Machine-learning estimates, not calculations

estimated DFT-HSE06 gives N on O's site next to interstitial vanadium (V, which isn't a vacancy) in monoclinic ZrO2 (space group P21/c) (remark: shallow levels aren't counted) a transition level above valence band (0/-1) of 4.46 eV. surrogate DFT-HSE06 predicts that Si on O's site next to interstitial Cu in alpha-quartz SiO2 (space group P3221) (remark: shallow levels aren't counted) has a transition level above valence band (0/-1) of 4.98 eV.